Predictions of a model fitted to DFT for possibly hypothetical materials (not calculations):

NiGeSb (Pbca, orthorhombic), neutral Ge monovacancy (V_Ge), Ge-rich
functional: ML-r2SCAN+rVV10
formation energy: 1.88 eV

Ta3SnMo12O20 (P4/m)
functional: ML-r2SCAN meta-GGA
estimated band gap: 0.00 eV

monolayer ZrNCl/TiTe2
functional: ML-r2SCAN+rVV10
unrelaxed work of separation: 0.22 J/m²

BePd on InGaAs2(001)
functional: ML-r2SCAN meta-GGA
interface energy: 0.88 J/m²

ErAgTe2(101) (P-42_1m, tetragonal)
functional: ML-r2SCAN meta-GGA
surface energy: 0.42 J/m²

amorphous Ga10Ge7Si15S68
functional: ML-r2SCAN+D3
remark: a learned potential made the glass
formation energy: -0.49 eV/atom

Y2FeSi2 (P4/mbm, tetragonal)
functional: ML-r2SCAN, quasi-harmonic to first order
mean linear thermal expansion at 300 K by r2SCAN: 10.3 10⁻⁶/K

CdZnTi2P4 (I-4)
functional: ML-r2SCAN meta-GGA
static dielectric constant: 17.7

NiZr2Se6 (C2/m, monoclinic)
functional: ML-r2SCAN+rVV10
plasma frequency: 1.94 eV

Pd(111) (Fm-3m)/Sr3SiO(100) (Pnma) contact
functional: ML-r2SCAN+rVV10 with HSE06 band edges
remark: this method failed a lab check
electron barrier: 0.76 eV

Ba2CuAuN (P4/mmm, tetragonal)
functional: ML-r2SCAN meta-GGA
phonon-limited resistivity at 300 K: 34.1 μΩ cm

LaGa0.5Lu0.5O3/Sr0.5Pb0.5SnO3 on NdScO3(001)
functional: an ML model of a dielectric-dependent hybrid + spin-orbit coupling
remark: this method failed a lab check
hole barrier from the first layer into the second: -0.20 eV

double perovskite Ba2CoMoO6, Mo monovacancy (V_Mo), in the growth that favours it most
functional: ML-r2SCAN with HSE06 band edges
remark: further charges may be stable
formation energy with Fermi level in mid gap: 5.01 eV

Er2TeS2 (Immm, orthorhombic)
functional: ML-G0W0 with spin-orbit coupling
remark: 4f levels left out
estimated band gap: 2.94 eV

glassy silicon zirconium oxide (Si0.73Zr0.27O2)
functional: ML-r2SCAN+rVV10
remark: a learned potential made the glass
density: 2.95 g/cm³

glassy Si–Sb–P–Te (11 at.% Si, 16 at.% Sb, 18 at.% P and 55 at.% Te)
functional: ML-r2SCAN with HSE06's shift
remark: a learned potential made the glass; this method failed a lab check
estimated Tauc gap: 0.74 eV

Ba0.5Ca0.5HfO3–CaHfO3 heterointerface on SrTiO3(001)
functional: an ML model of a dielectric-dependent hybrid + spin-orbit coupling
remark: this method failed a lab check
hole barrier from the first layer into the second: -0.05 eV

Hf2ZrSi2Se (Cmc2_1, orthorhombic)
functional: ML-r2SCAN meta-GGA
mean linear thermal expansion at 300 K: 8.2 ppm/K

Fm-3m Ni(100) on P63/mmc MoTe2(0001)
functional: ML-r2SCAN+rVV10 with HSE06 band edges
remark: this method failed a lab check
electron barrier: 0.47 eV

Sr2ZrMnCr3Ga11 (R3m)
functional: ML-r2SCAN meta-GGA
shear modulus: 50 GPa

Er2CoAl3 (P6_3/mmc, hexagonal)
functional: ML-r2SCAN meta-GGA
bulk modulus: 93 GPa

monolayer GaS/Ta(110)
functional: ML-r2SCAN+rVV10
unrelaxed work of separation: 4.96 J/m²

MgPt2Sn9 (I4_1/amd, tetragonal)
functional: ML-r2SCAN meta-GGA
plasma frequency: 3.80 eV

Ag2InAlTe4 (P222_1, orthorhombic)
functional: ML-HSE06 hybrid DFT
electronic permittivity: 7.79